Estimates for ideal, clean interfaces

Calculations on I4/mcm Zr2Ni(101) on Cmcm AgCuS(100) with ML-r2SCAN+rVV10 (remark: this method failed a lab check: work of separation) yield a work of separation of 2.99 J/m².
With ML-r2SCAN+rVV10, we obtain for Re(0001) on Ta2B(101) (CuAl2 structure) (remark: this method has passed no lab check, and failed one on pairs that react) a work of separation of 5.08 J/m².